{"formula": "In₀.₁₈₇₅Ga₀.₈₁₂₅As/AlAs₀.₈₇₅Sb₀.₁₂₅ heterojunction on GaAs₀.₈₁₂₅Sb₀.₁₈₇₅(001)", "xc": "ML-HSE06+SOC", "remark": "this method failed a lab check", "CBO (AlAs₀.₈₇₅Sb₀.₁₂₅ − In₀.₁₈₇₅Ga₀.₈₁₂₅As) [eV]": 0.42}
{"formula": "(101) Ba₂GeSe₂S₂ surface", "sg": "P2₁/m", "xc": "ML-r2SCAN meta-GGA", "ionization potential (IP) [eV]": 4.87}
{"formula": "Ga₂AsSb(001) covered by NbRh₃", "xc": "ML-r2SCAN with HSE06 band edges", "remark": "this method failed a lab check", "barrier height Φ_Bn [eV]": 0.20}
{"formula": "LaGe₃Co₄Mg₁₂", "sg": "P1", "xc": "ML-r2SCAN+U", "incompressibility [GPa]": 61}
{"formula": "Al₀.₇₅Ga₀.₂₅As₀.₈₇₅Sb₀.₁₂₅/Al₀.₅₆₂₅Ga₀.₄₃₇₅As₀.₄₃₇₅Sb₀.₅₆₂₅ heterojunction on InP(110)", "xc": "ML-HSE06+SOC", "remark": "this method failed a lab check", "CBO (Al₀.₅₆₂₅Ga₀.₄₃₇₅As₀.₄₃₇₅Sb₀.₅₆₂₅ − Al₀.₇₅Ga₀.₂₅As₀.₈₇₅Sb₀.₁₂₅) [eV]": 0.20}
{"formula": "6H-SiC(0001̄) covered by PtSn", "xc": "ML-r2SCAN meta-GGA", "interface energy E_int [J m⁻²]": 1.33}
{"formula": "Co₃Si₄O₁₀Cl₂", "sg": "P1̄", "xc": "ML-r2SCAN+U", "remark": "without LO-TO splitting", "maximum zone-center phonon frequency (no LO-TO splitting) [cm^-1]": 1163}
{"formula": "Ba₃Sr₂CaTi₄Sn₂O₁₈", "sg": "C2/c", "xc": "ML-r2SCAN, averaged at 300 K, over all directions", "direction-averaged hole mass [m_0]": 2.78}
{"formula": "BaAlSnN₃", "sg": "Cc", "xc": "ML-HSE06 hybrid DFT", "estimated electronic band gap [eV]": 2.86}
{"formula": "CsMg3In6P3S8", "sg": "C2", "case": "S on P's site", "xc": "ML-HSE06 hybrid DFT", "remark": "further charges may be stable", "ε(0/+) − E_v [eV]": 2.31}
{"formula": "Sr4Gd2SnS3O6", "sg": "P-3m1", "xc": "ML-r2SCAN meta-GGA", "ε(0)": 14.8}
{"formula": "Nb₁₅C₈As", "sg": "Cm", "xc": "ML-r2SCAN meta-GGA", "incompressibility [GPa]": 228}
{"formula": "CaPdCuP2", "sg": "I-4m2", "case": "(112) surface", "xc": "ML-r2SCAN meta-GGA", "work function [eV]": 4.18}
{"formula": "Zn₀.₈₇₅Cd₀.₁₂₅Se/GaAs heterojunction on Ge(001)", "xc": "ML-HSE06+SOC", "remark": "this method failed a lab check", "VBO (Zn₀.₈₇₅Cd₀.₁₂₅Se − GaAs) [eV]": -0.87}
{"formula": "MgCrS₂", "sg": "P2₁2₁2₁", "xc": "ML-HSE06 hybrid DFT", "remark": "without LO-TO splitting", "maximum zone-center phonon frequency (no LO-TO splitting) [cm^-1]": 378}
{"formula": "Si₂Au₃Sn", "sg": "C2/m", "case": "neutral Si vacancy, Si-rich", "xc": "ML-r2SCAN meta-GGA", "defect formation energy [eV]": 0.47}